# Neural-network predictions for possibly hypothetical materials

When Y2NbO5 (space group I41/acd) is calculated with ML-r2SCAN meta-GGA, the formation energy is -3.4 eV per atom.
We ran ML-r2SCAN meta-GGA on Sr2BiPO6 (space group P2_1/c) and found that its formation energy is -2.5 eV per atom.
We ran ML-GGA-PBEsol on the lanthanum thallium gallium oxide La13TlGaO22 (space group P-6) and found that its formation energy is -3.2 eV per atom.
We ran ML-r2SCAN meta-GGA on the magnesium copper silicide Mg3Cu2Si2 (space group Pbcm) and found that its formation energy is -0.1 eV per atom.
We ran ML-GGA-PBEsol on Co3SiC (space group I4/mmm) and found that its formation energy is -0.2 eV per atom.
When Ba3AgS2 (space group P2/m) is calculated with ML-r2SCAN+rVV10, the formation energy is -1.6 eV per atom.
When AgInSi2O6 (space group C2/c) is calculated with ML-HSE06 hybrid DFT, the formation energy is -2.2 eV per atom.
We ran ML-r2SCAN meta-GGA on the manganese aluminum tin germanide Mn4AlSnGe (space group P1) and found that its formation energy is -0.1 eV per atom.